Estimates for ideal, clean interfaces

Calculations on hexagonal Sr(10-11) on top of bcc V(100) with estimated r²SCAN+rVV10 yield a work of interfacial separation of 1.4 J/m2.
Calculations on Fm-3m Ag(110) on I-42d AgGaS2(101) with estimated r²SCAN+rVV10 (remark: this method failed a lab check: work of separation) yield a work of interfacial separation of 1.25 J/m2.
Calculations on α-Ga(100) on top of orthorhombic YGe(010) with estimated r²SCAN+rVV10 yield a work of interfacial separation of 1.91 J/m2.
Calculations on monoclinic TaSe3(10-1) on top of monoclinic Ir4Si5(10-1) with estimated r²SCAN+rVV10 yield a work of interfacial separation of 1.26 J/m2.
With estimated r²SCAN+rVV10, we obtain for hexagonal Ti3Se4(10-10) on top of 1T'-MoTe2(001) a work of interfacial separation of 0.91 J/m2.
With estimated r²SCAN+rVV10, we obtain for tetragonal YSi2(001) on top of orthorhombic SrBi2Ta2O9(100) (remark: this method failed a lab check: work of separation) a work of interfacial separation of 2.17 J/m2.
Calculations on cubic SiGe(110) on top of cubic Ar(100) with estimated r²SCAN+rVV10 yield a work of interfacial separation of 0.1 J/m2.
With estimated r²SCAN+rVV10, we obtain for bcc Cs(100) on top of orthorhombic CuTe(001) a work of interfacial separation of 0.87 J/m2.
Calculations on P63/mmc BN(0001) on P63/mmc TlInS2(0001) with estimated r²SCAN+rVV10 yield a work of interfacial separation of 0.23 J/m2.
With estimated r²SCAN+rVV10, we obtain for Fd-3m Ge(111) on P-3m1 Nd2O2S(0001) a work of interfacial separation of 0.76 J/m2.
Calculations on Pnma PtGe(001) on P4/mbm V3B2(100) with estimated r²SCAN+rVV10 yield a work of interfacial separation of 4.01 J/m2.
Calculations on I41/a BaWO4(001) on R-3m CuAlO2(01-12) with estimated r²SCAN+rVV10 yield a work of interfacial separation of 0.96 J/m2.
Calculations on R-3m Pt2Te3(0001) on R-3m Th3N4(01-15) with estimated r²SCAN+rVV10 (remark: this method failed a lab check: work of separation) yield a work of interfacial separation of 0.73 J/m2.
With estimated r²SCAN+rVV10, we obtain for P4/mmm Ba2Nb5O9(001) on I4/mmm WSi2(101) a work of interfacial separation of 1.61 J/m2.
Calculations on hexagonal ScTe(10-10) on top of NiAs-type RhTe(10-11) with estimated r²SCAN+rVV10 yield a work of interfacial separation of 1.13 J/m2.
With estimated r²SCAN+rVV10, we obtain for orthorhombic Pd2B(010) on top of cubic Ni3Ge(100) a work of interfacial separation of 4.16 J/m2.